# Output of a DFT surrogate for real and hypothetical materials

Compound & Space group & System & Theory & Remark & Result \\
\hline
YGa$_6$ on β-Ga$_2$O$_3$(100) & - & - & ML-r²SCAN with HSE06 band edges & this method failed a lab check & Schottky barrier Φ$_n$ 0.15 eV \\
C$_{18}$H$_{10}$N$_4$O$_4$Zn(01-1) slab & P-1 & from the bulk band edges & ML-HSE06 & - & ionization potential 6.63 eV \\
Ca$_3$SeS$_2$ & P-3m1 & Ca-site vacancy (V$_{Ca}$), in the growth that favours it most & ML-r²SCAN with HSE06 band edges & further charges may be stable & defect formation energy E^f for a mid-gap Fermi level 1.04 eV \\
intermetallic Y$_3$Rh$_7$Pt$_2$ & R-3m & - & ML-r2SCAN & - & G-modulus 70 GPa \\
Fe on InGaAs$_2$(001) & - & - & ML-r2SCAN & - & interface energy 3.20 J m-2 \\
CoHfS3 & P-3m1 & - & ML-HSE06+D3 & - & predicted electronic band gap 1.32 eV \\
Si$_2$CN$_4$(100) slab & Aea2 & from the bulk band edges & ML-HSE06 & - & ionization potential 7.72 eV \\
WTeSe & P63mc & - & ML-r2SCAN & - & effective mass of electrons 0.52 mₑ \\